Approximate values: calculated results with some random noise added.

We consider Fe migration by the interstitial mechanism in SiO2 (P3221, α-quartz, charge +2, unpaired electrons: 4), for which the approximate r2SCAN meta-GGA upper-bound estimate of the three-dimensional migration energy barrier is 1.15 eV.
For reference, the approximate r2SCAN meta-GGA upper-bound estimate of the three-dimensional migration energy barrier for oxygen-vacancy-assisted migration of oxygen-site fluorine in θ-alumina (C2/m, q=+1) (remark: At the highest saddle the closed shell isn't the lowest electronic state) is 4.39 eV.
We report the approximate r2SCAN meta-GGA upper-bound estimate of the three-dimensional migration energy barrier for oxygen-vacancy-assisted migration of oxygen-site sulfur in polar orthorhombic hafnium oxide (Pca21, q=0) (remark: At the highest saddle the closed shell isn't the lowest electronic state) as about 3.25 eV.
For a system consisting of H migration by the interstitial mechanism in TaN (P-6m2, WC-type), the approximate r2SCAN meta-GGA upper-bound estimate of the three-dimensional migration energy barrier is 2.8 eV.
The upper-bound estimate of the three-dimensional migration energy barrier obtained with approximate r2SCAN meta-GGA for hafnium-vacancy-assisted migration of hafnium-site aluminum in monoclinic hafnium oxide (P21/c, q=-5) (remark: The guest and the vacancy have formal charges of one sign, so they may repel, and be kept together only by the definition) is about 3.70 eV.
The upper limit on E_mig for (1 0 -1) in-plane diffusion for migration of the tin interstitial in θ-alumina (C2/m, q=0), according to approximate r2SCAN meta-GGA, is 3.22 eV.
